ML estimates for real and hypothetical materials (not calculations):

[ML-DFT-PBEsol] Zr8Ta8Ga7Pd in P1, triclinic: bulk resistivity at room temperature = 126 uOhm cm
[ML-DFT-r2SCAN] Ba3ScNb2O9 in P-3m1, trigonal: bulk elastic modulus = 167 GPa
[ML-r²SCAN+rVV10] melt-quenched amorphous Ga–N (72 at.% Ga and 28 at.% N, 2.174 g/cc) (remark: a learned potential made the glass): formation energy per atom = -0.10 eV per atom
[ML-r²SCAN with HSE06 band edges] Ca2HfO4 in Pbam, orthorhombic, F on the O site, under the most favorable growth conditions for the defect (remark: further charges may be stable): formation energy with the Fermi level at midgap = -1.08 eV
[ML-DFT-r2SCAN] CaC on amorphous HfO2 (remark: a learned potential made the glass; this method failed a lab check): effective metal work function = 3.32 eV
[ML-DFT-r2SCAN] ZnHfO3(0001) surface in R-3, rhombohedral: ionization potential (IP) = 6.75 eV
[ML-r²SCAN+rVV10 with HSE06 band edges] cubic ZrOS(110)/cubic BN(110) junction: valence band offset of ZrOS with respect to BN = 0.16 eV
[ML-DFT-r2SCAN] Cu16Cd8Ge8TeSe24S7 in Cm, (001) surface: γ_surf = 0.37 J/m2
[ML-r²SCAN+rVV10 with HSE06 band edges] Fe(110) on Li2O(110) (antifluorite structure): Schottky barrier Φn = 3.13 eV
[ML-DFT-r2SCAN] melt-quenched amorphous Ge–Te–Se (30 at.% Ge, 4 at.% Te and 66 at.% Se) (remark: a learned potential made the glass): ε(0) = 8.3
[ML-r²SCAN+rVV10] SiO2(101) (α-cristobalite type) covered by V(110) (remark: this method failed a lab check): work of interfacial separation per unit area = 0.47 J/m2
[ML-r²SCAN+rVV10] CaAlSnAs4Pb in I4/mmm, tetragonal: ωp = 3.97 eV
[ML-DFT-r2SCAN] NaAgC2 in P4/mmm, tetragonal: static dielectric constant = 7.2
[ML-r²SCAN+rVV10 with HSE06 band edges] rhombohedral Cr2O3(01-12)/monoclinic HfS3(001) junction: valence band offset of Cr2O3 with respect to HfS3 = -0.16 eV
[ML-HSE06 + SOC] AlAs0.1875P0.8125/Hg0.125Zn0.875S0.125Se0.875 heterostructure, (001) orientation, at the in-plane lattice constant of InP (remark: this method failed a lab check): valence band offset of AlAs0.1875P0.8125 with respect to Hg0.125Zn0.875S0.125Se0.875 = 0.14 eV
[ML-r²SCAN+rVV10 with HSE06 band edges] berlinite-structured AlPO4(10−12) covered by V(110): Schottky barrier Φn = 2.77 eV